Surrogate-model predictions

Crystal, Functional, W_sep [J/m^2]
I4/mcm Ta2Ni(211) on Im-3m Na(110), estimated r2SCAN+rVV10, 1.49
P4/mmm MnPt(101) on Fd-3m ScNi2(111), estimated r2SCAN+rVV10, 3.95
HgF2(110)/orthorhombic SrZrO3(010) stack, estimated r2SCAN+rVV10, 1.77
Nb3S4(11-20)/IrGe(001) stack, estimated r2SCAN+rVV10, 1.45